Approximate values: calculated results with some random noise added.

The approximate HSE06 number for the (4+/2+) transition level below the conduction band of nitrogen incorporated on the oxygen sublattice neighboring a vacant oxygen site in cubic Y2O3 is 4.2 eV.
Our approximate HSE06 estimate of the (−/3−) transition level below the conduction band for germanium incorporated on the lanthanum sublattice neighboring yttrium incorporated on the lanthanum sublattice in hexagonal La2O3 (remark: Ge_La–Y_La(-1) has rearranged away from the named sites; the host may rearrange around Ge_La–Y_La(-1); the host may rearrange around Ge_La–Y_La(-3)) is about 0.6 eV.
[approximate HSE06] The (3+/+) transition level below the conduction band for tellurium on a lattice site neighboring chlorine in an interstitial position in diamond cubic Si (#227) (remark: Te_Si–Cl_i(+3) is lower with its parts further apart; at or just beyond a band edge in HSE06) is 1.11 eV.
The predicted (0/−) acceptor level below the conduction band for magnesium incorporated on the gallium sublattice neighboring a vacant arsenic site in zinc-blende GaAs, using approximate HSE06, is -0.11 eV.
Approximate HSE06 (0/2−) transition level below the conduction band for a vacant germanium site neighboring hydrogen in an interstitial position in tetragonal GeO2 (remark: the host may rearrange around v_Ge–H_i(0); v_Ge–H_i can rearrange into a lower defect): about 2.35 eV.
Note on a nitrogen-vacancy complex in diamond-cubic Ge (#227): (−/2−) double acceptor level below the conduction band with approximate HSE06 is about 0.45 eV.
For the (+/0) donor level below the conduction band of magnesium incorporated on the aluminum sublattice neighboring a vacant nitrogen site in wurtzite AlN (#186), approximate HSE06 yields 4.3 eV.
For the (0/−) acceptor level below the conduction band for Bi on Si's site next to Zn on Si's site in diamond cubic Si (Fd-3m), the approximate HSE06 value is 0.7 eV.
Our approximate HSE06 estimate of the (+/−) transition level below the conduction band for a vacant selenium site neighboring hydrogen in an interstitial position in zinc-blende ZnSe is 0.02 eV.
For a vacant oxygen site in cubic Y2O3 (#206), the (2+/+) double donor level below the conduction band expected from approximate HSE06 is 2.55 eV.
In approximate HSE06, the (+/2−) transition level below the conduction band associated with nitrogen incorporated on the oxygen sublattice neighboring nitrogen incorporated on the oxygen sublattice in o-HfO2 (#29) is 2.97 eV.
The (0/−) acceptor level below the conduction band obtained with approximate HSE06 for strontium incorporated on the lanthanum sublattice in hexagonal La2O3 is about 4.27 eV.
For a system consisting of nitrogen incorporated on the selenium sublattice neighboring oxygen incorporated on the selenium sublattice in 2H-WSe2 (remark: N_Se–O_Se(+1) has its parts in two layers; at or just beyond a band edge in HSE06), the approximate HSE06 (+/0) donor level below the conduction band is 1.3 eV.
